Estimated by a model fitted to DFT

## Mg(0001)/SrMg2As2(0001)
surrogate r2SCAN+rVV10 results
remark: this method failed a lab check: work of separation
work of separation: 0.65 J/m²